Estimates for ideal, clean interfaces

Crystal & Method & Remark & Interfacial work of separation [J m⁻²] \\
\hline
AlGaN2(100) [Pmc2_1] [wurtzite (11-20)] covered by SrCaSi(001) [Pnma] & ML-predicted r2SCAN+rVV10 & - & 1.33 \\
AuSn(10-10) [P6_3/mmc] covered by ScGe2(021) [Cmcm] & ML-predicted r2SCAN+rVV10 & - & 1.32 \\
LaRh2(111) [Fd-3m] covered by Rh(111) [Fm-3m] & ML-predicted r2SCAN+rVV10 & - & 3.6 \\
P63/mmc Ti2GaC(0001) on Pm-3m SrMnO3(111) & ML-predicted r2SCAN+rVV10 & this method failed a lab check: work of separation & 4.78 \\
FePd(001) [P4/mmm] covered by ErMg(111) [Pm-3m] & ML-predicted r2SCAN+rVV10 & - & 3.37 \\
P63/mmc PtSn(10-11) on R-3m MgAl2Se4(0001) & ML-predicted r2SCAN+rVV10 & this method failed a lab check: work of separation & 0.58 \\
PbTiO3(110) [Pm-3m] covered by CrB(010) [Cmcm] & ML-predicted r2SCAN+rVV10 & this method failed a lab check: work of separation & 2.44 \\
PdSe2(001) [Pbca] covered by Al(100) [Fm-3m] & ML-predicted r2SCAN+rVV10 & this method failed a lab check: work of separation & 0.99 \\
Cmcm NiB(010) on P63/mmc Pr(0001) & ML-predicted r2SCAN+rVV10 & - & 2.84 \\
MgSiN2(010) [Pna2_1] covered by La2SiO5(100) [P2_1/c] & ML-predicted r2SCAN+rVV10 & - & 1.45 \\
SrAg5(10-10) [P6/mmm] covered by PdCoO2(01-12) [R-3m] & ML-predicted r2SCAN+rVV10 & - & 2.01 \\
YSF(0001) [P6_3/mmc] covered by Al2O3(0001) [R-3c] & ML-predicted r2SCAN+rVV10 & - & 1.73 \\
CeO2(111) [Fm-3m] covered by V2AlC(0001) [P6_3/mmc] & ML-predicted r2SCAN+rVV10 & this method failed a lab check: work of separation & 3.36 \\
BaO2(001) [I4/mmm] covered by SrUO4(01-12) [R-3m] & ML-predicted r2SCAN+rVV10 & - & 0.49 \\
Sb2S3(100) [Pnma] covered by PtSn2(111) [Fm-3m] & ML-predicted r2SCAN+rVV10 & this method failed a lab check: work of separation & 0.37 \\
Tl2PtCl6(110) [Fm-3m] covered by CdO(100) [Fm-3m] & ML-predicted r2SCAN+rVV10 & - & 0.35 \\
PrPt2(110) [Fd-3m] covered by VH2(111) [Fm-3m] & ML-predicted r2SCAN+rVV10 & - & 2.44 \\
Ag(111) [Fm-3m] covered by LiPb(11-20) [R-3m] & ML-predicted r2SCAN+rVV10 & - & 1.33 \\
PtF4(010) [Fdd2] covered by Sr2ZnN2(001) [I4/mmm] & ML-predicted r2SCAN+rVV10 & - & 3.72 \\
NiSi3P4(100) [I-42m] covered by Cs2GeF6(110) [Fm-3m] & ML-predicted r2SCAN+rVV10 & - & 0.18 \\
Pm-3m TbZn(100) on Fm-3m Co2MnAl(110) & ML-predicted r2SCAN+rVV10 & - & 3.32 \\
Ge(110) [Fd-3m] covered by AgIn5Se8(001) [P-42m] & ML-predicted r2SCAN+rVV10 & - & 0.56 \\
Bi2SiO5(100) [Cmc2_1] covered by AlGa3N4(010) [Cm] [wurtzite (11-20)] & ML-predicted r2SCAN+rVV10 & - & 2.56 \\
CaS(100) [Fm-3m] covered by GdSb(100) [Fm-3m] & ML-predicted r2SCAN+rVV10 & this method failed a lab check: work of separation & 0.72 \\
Cmcm LaRh(111) on P63/mmc Dy(10-10) & ML-predicted r2SCAN+rVV10 & - & 2.03 \\
Pm-3n W(100) on Fm-3m RbI(110) & ML-predicted r2SCAN+rVV10 & this method failed a lab check: work of separation & 0.62 \\
MoN(10-10) [P6_3mc] covered by MnAl(001) [P4/mmm] & ML-predicted r2SCAN+rVV10 & - & 3.86 \\
I4/mmm TiGa3(001) on C2/m Hf2Te(001) & ML-predicted r2SCAN+rVV10 & - & 1.87 \\
Fm-3m Pt(111) on P-3m1 Rb2PtC2(10-10) & ML-predicted r2SCAN+rVV10 & this method failed a lab check: work of separation & 0.83 \\
Pm-3m ThRh3(111) on Pm-3m PrB6(111) & ML-predicted r2SCAN+rVV10 & - & 3.9 \\
Pm-3m YbIn(110) on P42/mnm IrO2(110) & ML-predicted r2SCAN+rVV10 & - & 3.45 \\
Cr3C(011) [Pnma] covered by NiSi(001) [Pnma] & ML-predicted r2SCAN+rVV10 & - & 4.18 \\